ML-HSE gives Cs5VSnBr4OF3 [P21/c] a predicted energy band gap of 3.6 eV.

ML-G0W0 with spin-orbit coupling gives AsBa2GaTe5 [No. 62] a predicted energy band gap of 1.7 eV.

ML-HSE predicts that Au2Ni8Si [Fmmm] has a predicted energy band gap of 0.0 eV.

ML-HSE predicts that ClI5NbRb2 [No. 107] has a predicted energy band gap of 1.4 eV.

ML-HSE predicts that AgCoSn [No. 143] has a predicted energy band gap of 0.0 eV.

ML-HSE predicts that NiPu6S3Se2 [No. 21] has a predicted energy band gap of 0.0 eV.

ML-HSE predicts that Mg3As8Te3 [P21/m] has a predicted energy band gap of 1.0 eV.

ML-HSE predicts that NO7Sc3 [No. 65] has a predicted energy band gap of 3.7 eV.

ML-HSE predicts that LaO8Rb2Ti2Y [No. 14] has a predicted energy band gap of 5.5 eV.

ML-HSE predicts that AgO6PdPt [No. 163] has a predicted energy band gap of 0.0 eV.

ML-HSE predicts that C3K2O6 [No. 15] has a predicted energy band gap of 5.2 eV.

ML-HSE gives Ga7MnP2Zn [No. 160] a predicted energy band gap of 0.0 eV.

ML-HSE gives Be3S2Te [No. 36] a predicted energy band gap of 3.8 eV.

ML-HSE gives BrHHfI2PuS3 [No. 160] a predicted energy band gap of 1.2 eV.

ML-HSE predicts that CsCu2O4RbTi [No. 46] has a predicted energy band gap of 3.6 eV.

ML-HSE gives Cr9Dy3Na12S32Te4 [No. 174] (remark: 4f levels left out) a predicted energy band gap of 0.9 eV.